formula  symmetry  functional  estimated band gap [eV]
Mg2TaON2  P-3m1  ML-r2SCAN meta-GGA  0.00